Estimated by a model fitted to DFT

Task: estimate the surrogate r2SCAN+rVV10 result for SrHg(111) on a hexagonal carbon(0001) substrate.
Answer: work of separation 0.63 J/m²

Task: estimate the surrogate r2SCAN+rVV10 result for iron platinum (001) on a Nb₃Al₂C(100) substrate.
Answer: work of separation 4.29 J/m²

Q: What does surrogate r2SCAN+rVV10 give for sodium sulfide (111) on a silver thioarsenate (010) substrate?
A: The work of separation is 0.37 J/m².

Task: estimate the surrogate r2SCAN+rVV10 result for C2/c BiVO4(11-1) on Cmcm La3TaO7(001).
Answer: work of separation 0.98 J/m²

Q: What does surrogate r2SCAN+rVV10 give for a film of potassium(110) on nickel disilicide (111) (remark: this method has passed no lab check, and failed one on pairs that react)?
A: The work of separation is 1.16 J/m².

Task: estimate the surrogate r2SCAN+rVV10 result for MgAu(100) on a palladium monogermanide (111) substrate.
Answer: work of separation 2.39 J/m²

Q: What does surrogate r2SCAN+rVV10 give for Pm-3m TbZn(110) on I4/mmm In(110)?
A: The work of separation is 1.77 J/m².

Q: What does surrogate r2SCAN+rVV10 give for palladium silicide (0001) on a gallium selenide (0001) (P6₃/mmc) substrate (remark: this method failed a lab check: work of separation)?
A: The work of separation is 0.86 J/m².

Q: What does surrogate r2SCAN+rVV10 give for potassium magnesium fluoride (110) on a sodium azide (112̄0) substrate?
A: The work of separation is 0.67 J/m².

Q: What does surrogate r2SCAN+rVV10 give for Zr₃Te(110) on a Nb₆C₅(110) substrate?
A: The work of separation is 4.87 J/m².

Q: What does surrogate r2SCAN+rVV10 give for strontium hafnate (001) on an yttrium scandate (001) substrate?
A: The work of separation is 3.5 J/m².

Q: What does surrogate r2SCAN+rVV10 give for Fm-3m HoTe(100) on P6/mmm TiB2(10-12)?
A: The work of separation is 2.23 J/m².

Task: estimate the surrogate r2SCAN+rVV10 result for Pt₅Se₄(001) on an YAg(111) substrate.
Answer: work of separation 2.84 J/m²

Q: What does surrogate r2SCAN+rVV10 give for CuRhO₂(101̄4) on a ScNiBi(110) substrate?
A: The work of separation is 2.56 J/m².

Q: What does surrogate r2SCAN+rVV10 give for Pnma Ni2Si(100) on Pa-3 MgTe2(100) (remark: this method failed a lab check: work of separation)?
A: The work of separation is 1.72 J/m².

Q: What does surrogate r2SCAN+rVV10 give for palladium silicide (0001) on a hexagonal boron nitride (0001) substrate (remark: this method failed a lab check: work of separation)?
A: The work of separation is 0.52 J/m².